Estimates, from a fitted model

The ML-estimated band gap energy of AgNb3O12Se2 is usually quoted as 3.63 eV.